Estimates for ideal, clean interfaces

formula, theory, remark, result
orthorhombic Ru5Si3(010) grown on cubic AlAs(100), surrogate r2SCAN+rVV10, this method failed a lab check: work of separation, separation work 2.6 J m⁻²
hexagonal Hf5Si3(10-10) grown on rhombohedral MoS2(0001), surrogate r2SCAN+rVV10, this method failed a lab check: work of separation, separation work 1.99 J m⁻²
Fd-3m LuIr2(110) on P4/mmm CoPt(101), surrogate r2SCAN+rVV10, -, separation work 3.62 J m⁻²
cubic ZnSe(110) grown on rhombohedral SmSI(0001), surrogate r2SCAN+rVV10, -, separation work 0.2 J m⁻²
hexagonal Co(10-10) grown on orthorhombic YGe(001), surrogate r2SCAN+rVV10, -, separation work 2.95 J m⁻²
I41md NbP(001) on Pm-3m AuZn(100), surrogate r2SCAN+rVV10, -, separation work 3.35 J m⁻²
P63/mmc Mg(10-11) on R-3m BaSiF6(11-20), surrogate r2SCAN+rVV10, this method failed a lab check: work of separation, separation work 0.46 J m⁻²
cubic V3Ge(111) grown on trigonal CaI2(0001), surrogate r2SCAN+rVV10, this method failed a lab check: work of separation, separation work 0.43 J m⁻²
β-Mn-type Mo3Al2C(110) grown on orthorhombic Sr3GeO(100), surrogate r2SCAN+rVV10, this method failed a lab check: work of separation, separation work 1.87 J m⁻²
tetragonal Ba2SnO4(001) grown on tetragonal Ca4As2O(001), surrogate r2SCAN+rVV10, -, separation work 0.69 J m⁻²
face-centered cubic Pt(111) grown on monoclinic Te2O5(001), surrogate r2SCAN+rVV10, this method failed a lab check: work of separation, separation work 1.16 J m⁻²
cubic TmAu(100) grown on cubic BaSnO3(110), surrogate r2SCAN+rVV10, this method failed a lab check: work of separation, separation work 3.5 J m⁻²
Nb-ended Nb2AlC(0001)/Ba(110) interface, surrogate r2SCAN+rVV10, "this method has passed no lab check, and failed one on pairs that react", ideal work of separation (W_sep) 2.03 J m⁻²
bct In(101) grown on cubic PrB6(111), surrogate r2SCAN+rVV10, -, separation work 1.04 J m⁻²
Pnma Cr3C(010) on Fm-3m Ag(111), surrogate r2SCAN+rVV10, -, separation work 3.38 J m⁻²
cubic TiCoSb(110) grown on tetragonal CdGeAs2(101), surrogate r2SCAN+rVV10, -, separation work 1.63 J m⁻²